* cubic YSc₂Sn₃Pd₃Pt₂Au [F4̄3m, cubic]: ML-DFT-r2SCAN density of states at the Fermi energy 0.487 per eV per atom
* orthorhombic Sr₄AgGa₃ [Pmm2, orthorhombic]: ML-DFT-r2SCAN density of states at the Fermi energy 0.78 per eV per atom
* AgCuNF6 [P-31c]: ML-DFT-r2SCAN density of states at the Fermi energy 0.248 per eV per atom
* orthorhombic Zr₁₃Ga₃ [Amm2, orthorhombic]: ML-DFT-r2SCAN density of states at the Fermi energy 0.92 per eV per atom
* rhombohedral V₅Al₈ [R3m, rhombohedral]: ML-DFT-r2SCAN density of states at the Fermi energy 0.489 per eV per atom
* AlSn4Sb6 [Cc]: ML-r²SCAN+rVV10 density of states at the Fermi energy 0.232 per eV per atom
* orthorhombic CeCu₅Ga₂ [Pbam, orthorhombic]: ML-DFT-r2SCAN density of states at the Fermi energy 0.511 per eV per atom
* La4MgGa12 [Im-3m]: ML-DFT-r2SCAN density of states at the Fermi energy 0.460 per eV per atom
* tetragonal Al₂TaSnC [P4/mmm, tetragonal]: ML-DFT-r2SCAN density of states at the Fermi energy 0.416 per eV per atom
* CsZr3Te2 [P4/nmm]: ML-DFT-r2SCAN density of states at the Fermi energy 0.455 per eV per atom
* hexagonal HfVC₄ [P6/mmm, hexagonal]: ML-DFT-r2SCAN density of states at the Fermi energy 0.297 per eV per atom
* Mn8Zn3GaPd12 [Cccm]: ML-DFT-r2SCAN density of states at the Fermi energy 0.201 per eV per atom